- BaInGe₂As₃ in P1: ML-r2SCAN+rVV10 bulk modulus B0 43.1 GPa
- NdY₃N₄ in Pm3̄m: ML-r²SCAN bulk modulus B0 166 GPa